Crystal  Functional  Remark  Estimated Tauc gap [eV]
amorphous B oxynitride with 39% N  ML-r2SCAN with HSE06's shift  a learned potential made the glass; this method failed a lab check  5.34
amorphous Nb69Zr31 oxide  ML-r2SCAN with HSE06's shift  a learned potential made the glass; this method failed a lab check  4.24
amorphous Al51Ti39La10 oxide  ML-r2SCAN with HSE06's shift  a learned potential made the glass; this method failed a lab check  4.35
amorphous La0.57Al0.22Te0.21Ox  ML-r2SCAN with HSE06's shift  a learned potential made the glass; this method failed a lab check  4.08
amorphous hafnium aluminum oxynitride (Hf0.63Al0.37O1.556N0.173)  ML-r2SCAN with HSE06's shift  a learned potential made the glass; this method failed a lab check  4.60
amorphous Se0.7S0.15In0.15  ML-r2SCAN with HSE06's shift  a learned potential made the glass; this method failed a lab check  1.37
amorphous Te0.91Sb0.09  ML-r2SCAN with HSE06's shift  a learned potential made the glass; this method failed a lab check  0.45
Ti0.85Ge0.15 glass  ML-r2SCAN with HSE06's shift  a learned potential made the glass; this method failed a lab check  2.85
amorphous Se0.62Al0.25Ta0.13  ML-r2SCAN with HSE06's shift  a learned potential made the glass; this method failed a lab check  2.05
amorphous Se0.64Sn0.36  ML-r2SCAN with HSE06's shift  a learned potential made the glass; this method failed a lab check  0.92
amorphous W62Al38 oxide  ML-r2SCAN with HSE06's shift  a learned potential made the glass; this method failed a lab check  4.26
amorphous silicon aluminum boron oxynitride (Si0.52Al0.37B0.11O1.258N0.334)  ML-r2SCAN with HSE06's shift  a learned potential made the glass; this method failed a lab check  5.74
amorphous Al0.65Hf0.18Sr0.17Ox  ML-r2SCAN with HSE06's shift  a learned potential made the glass; this method failed a lab check  5.77
amorphous hafnium zirconium oxynitride (Hf0.74Zr0.26O1.797N0.135)  ML-r2SCAN with HSE06's shift  a learned potential made the glass; this method failed a lab check  4.35
amorphous Ge0.55Se0.26Ta0.19  ML-r2SCAN with HSE06's shift  a learned potential made the glass; this method failed a lab check  1.10
amorphous Hf0.5Si0.43W0.07Ox  ML-r2SCAN with HSE06's shift  a learned potential made the glass; this method failed a lab check  4.81
amorphous silicon titanium oxynitride (Si0.78Ti0.22O1.381N0.413)  ML-r2SCAN with HSE06's shift  a learned potential made the glass; this method failed a lab check  3.83
amorphous Si0.75P0.13Al0.12Ox  ML-r2SCAN with HSE06's shift  a learned potential made the glass; this method failed a lab check  7.51
amorphous Mo59Al25W11Ti5 oxide  ML-r2SCAN with HSE06's shift  a learned potential made the glass; this method failed a lab check  4.08
amorphous La0.47Hf0.3Zr0.23Ox  ML-r2SCAN with HSE06's shift  a learned potential made the glass; this method failed a lab check  5.30
amorphous silicon lanthanum oxynitride (Si0.82La0.18O0.537N0.915)  ML-r2SCAN with HSE06's shift  a learned potential made the glass; this method failed a lab check  4.56
amorphous Se0.37Ge0.34Ga0.19S0.1  ML-r2SCAN with HSE06's shift  a learned potential made the glass; this method failed a lab check  0.90
amorphous Pd36Al28La23Pb13 oxide  ML-r2SCAN with HSE06's shift  a learned potential made the glass; this method failed a lab check  3.33
amorphous Zr0.62Hf0.2La0.13Si0.05Ox  ML-r2SCAN with HSE06's shift  a learned potential made the glass; this method failed a lab check  5.24
amorphous silicon aluminum yttrium oxynitride (Si0.76Al0.16Y0.08O0.387N0.995)  ML-r2SCAN with HSE06's shift  a learned potential made the glass; this method failed a lab check  4.59
amorphous Si0.51Zr0.25Al0.24Ox  ML-r2SCAN with HSE06's shift  a learned potential made the glass; this method failed a lab check  5.73
amorphous titanium barium oxynitride (Ti0.71Ba0.29O1.42N0.194)  ML-r2SCAN with HSE06's shift  a learned potential made the glass; this method failed a lab check  3.79
amorphous Hf0.36B0.35Al0.29Ox  ML-r2SCAN with HSE06's shift  a learned potential made the glass; this method failed a lab check  5.95
amorphous Si39Y31Al30 oxide  ML-r2SCAN with HSE06's shift  a learned potential made the glass; this method failed a lab check  6.31
amorphous HfZrTiOx (Hf:Zr:Ti = 85:8:7)  ML-r2SCAN with HSE06's shift  a learned potential made the glass; this method failed a lab check  4.53
amorphous Se0.4As0.26B0.18Sb0.16  ML-r2SCAN with HSE06's shift  a learned potential made the glass; this method failed a lab check  1.29
amorphous aluminum boron zirconium oxynitride (Al0.72B0.24Zr0.04O0.313N0.805)  ML-r2SCAN with HSE06's shift  a learned potential made the glass; this method failed a lab check  4.01